{"formula": "rhombohedral LaAg5In2", "sg": "R-3m, rhombohedral", "xc": "ML-r²SCAN", "resistivity–mean free path product (ρλ) [×10⁻¹⁶ Ω m²]": 14.2}
{"formula": "Y10Zr3Ti2Se3S2", "sg": "Cm", "xc": "ML-r²SCAN", "resistivity–mean free path product (ρλ) [×10⁻¹⁶ Ω m²]": 48.9}
{"formula": "monoclinic Y2Pb3Ga2", "sg": "C2/m, monoclinic", "xc": "ML-r²SCAN", "resistivity–mean free path product (ρλ) [×10⁻¹⁶ Ω m²]": 22.8}
{"formula": "tetragonal Ba2NiZn3Al4", "sg": "P-4m2, tetragonal", "xc": "ML-r²SCAN", "resistivity–mean free path product (ρλ) [×10⁻¹⁶ Ω m²]": 14.8}
{"formula": "rhombohedral Mg20Al5Ga2Ge3Pt10", "sg": "R3m, rhombohedral", "xc": "ML-r²SCAN", "resistivity–mean free path product (ρλ) [×10⁻¹⁶ Ω m²]": 22.8}
{"formula": "orthorhombic Sr2MnV2As4Ru", "sg": "Pnma, orthorhombic", "xc": "ML-r²SCAN", "resistivity–mean free path product (ρλ) [×10⁻¹⁶ Ω m²]": 50.4}
{"formula": "tetragonal BaRu2Al2Co", "sg": "P4/mmm, tetragonal", "xc": "ML-r²SCAN", "resistivity–mean free path product (ρλ) [×10⁻¹⁶ Ω m²]": 17.0}
{"formula": "tetragonal Ru2CrSi", "sg": "P4/mmm, tetragonal", "xc": "ML-r²SCAN", "resistivity–mean free path product (ρλ) [×10⁻¹⁶ Ω m²]": 30.1}
{"formula": "tetragonal FePt3", "sg": "I4/mmm, tetragonal", "xc": "ML-r²SCAN", "resistivity–mean free path product (ρλ) [×10⁻¹⁶ Ω m²]": 10.2}
{"formula": "orthorhombic RhPdZnIn", "sg": "Pmmm, orthorhombic", "xc": "ML-r²SCAN", "resistivity–mean free path product (ρλ) [×10⁻¹⁶ Ω m²]": 16.6}
{"formula": "tetragonal Pt15Re4Bi", "sg": "P4/mmm, tetragonal", "xc": "ML-r²SCAN", "resistivity–mean free path product (ρλ) [×10⁻¹⁶ Ω m²]": 15.7}
{"formula": "orthorhombic ScCrSi", "sg": "Pnma, orthorhombic", "xc": "ML-r²SCAN", "resistivity–mean free path product (ρλ) [×10⁻¹⁶ Ω m²]": 37.7}
{"formula": "orthorhombic Sc2Mg", "sg": "Cmcm, orthorhombic", "xc": "ML-r²SCAN", "resistivity–mean free path product (ρλ) [×10⁻¹⁶ Ω m²]": 20.7}
{"formula": "hexagonal Pr2Tl", "sg": "P63/mmc, hexagonal", "xc": "ML-r²SCAN", "resistivity–mean free path product (ρλ) [×10⁻¹⁶ Ω m²]": 24.4}
{"formula": "tetragonal La2CoIn", "sg": "P4/mmm, tetragonal", "xc": "ML-r²SCAN", "resistivity–mean free path product (ρλ) [×10⁻¹⁶ Ω m²]": 19.9}
{"formula": "trigonal Sc3Rh2", "sg": "P-3m1, trigonal", "xc": "ML-r²SCAN", "resistivity–mean free path product (ρλ) [×10⁻¹⁶ Ω m²]": 14.3}
{"formula": "La2Ga12Si3Mo3Rh", "sg": "P-4m2", "xc": "ML-r²SCAN", "resistivity–mean free path product (ρλ) [×10⁻¹⁶ Ω m²]": 40.7}
{"formula": "tetragonal Zn3Cr2Ga4Ru27", "sg": "P4/mbm, tetragonal", "xc": "ML-r²SCAN", "resistivity–mean free path product (ρλ) [×10⁻¹⁶ Ω m²]": 11.3}
{"formula": "orthorhombic La4Co13I4", "sg": "Cmmm, orthorhombic", "xc": "ML-r²SCAN", "resistivity–mean free path product (ρλ) [×10⁻¹⁶ Ω m²]": 47.0}
{"formula": "trigonal Al6Rh2Ir", "sg": "P-3m1, trigonal", "xc": "ML-r²SCAN", "resistivity–mean free path product (ρλ) [×10⁻¹⁶ Ω m²]": 12.6}
{"formula": "orthorhombic Y2Pd5Ge4", "sg": "Fmmm, orthorhombic", "xc": "ML-r²SCAN", "resistivity–mean free path product (ρλ) [×10⁻¹⁶ Ω m²]": 17.4}
{"formula": "orthorhombic Mg5AgGa2", "sg": "Pbam, orthorhombic", "xc": "ML-r²SCAN", "resistivity–mean free path product (ρλ) [×10⁻¹⁶ Ω m²]": 13.8}
{"formula": "orthorhombic La4ScAg3", "sg": "Pmmm, orthorhombic", "xc": "ML-r²SCAN", "resistivity–mean free path product (ρλ) [×10⁻¹⁶ Ω m²]": 19.4}
{"formula": "CeAgGa", "sg": "P63/mmc", "xc": "ML-r²SCAN", "resistivity–mean free path product (ρλ) [×10⁻¹⁶ Ω m²]": 20.1}
{"formula": "orthorhombic ordered RhSn0.5Si0.5", "sg": "Pmmn, orthorhombic", "xc": "ML-r²SCAN", "resistivity–mean free path product (ρλ) [×10⁻¹⁶ Ω m²]": 14.5}
{"formula": "cubic Sc3SiSn3PdPt24", "sg": "Fm-3m, cubic", "xc": "ML-r²SCAN", "resistivity–mean free path product (ρλ) [×10⁻¹⁶ Ω m²]": 16.3}
{"formula": "LaY2Pd6", "sg": "Immm", "xc": "ML-r²SCAN", "resistivity–mean free path product (ρλ) [×10⁻¹⁶ Ω m²]": 22.3}
{"formula": "tetragonal V2Fe4Hf3", "sg": "P-4m2, tetragonal", "xc": "ML-r²SCAN", "resistivity–mean free path product (ρλ) [×10⁻¹⁶ Ω m²]": 17.5}
{"formula": "triclinic LaTiTe4", "sg": "P1, triclinic", "xc": "ML-r2SCAN+rVV10", "resistivity–mean free path product (ρλ) [×10⁻¹⁶ Ω m²]": 69}
{"formula": "orthorhombic BiP2Pd2Rh6", "sg": "Cmc21, orthorhombic", "xc": "ML-r²SCAN", "resistivity–mean free path product (ρλ) [×10⁻¹⁶ Ω m²]": 18.8}
{"formula": "hexagonal Cr4SnGeC2", "sg": "P-6m2, hexagonal", "xc": "ML-r²SCAN", "resistivity–mean free path product (ρλ) [×10⁻¹⁶ Ω m²]": 19.2}
{"formula": "orthorhombic Sc4Pd3Al", "sg": "Pmm2, orthorhombic", "xc": "ML-r²SCAN", "resistivity–mean free path product (ρλ) [×10⁻¹⁶ Ω m²]": 17.6}